Surrogate-model predictions

P-3c1 Mg4Ta2O9(0001) on F-43m AlSb(111)A was studied in ML-predicted r2SCAN+rVV10, where its work of separation equals 0.9 J/m². the cubic TmAu(100)/cubic Nb3Pt(110) interface was studied in ML-predicted r2SCAN+rVV10, where its work of separation equals 3.8 J/m².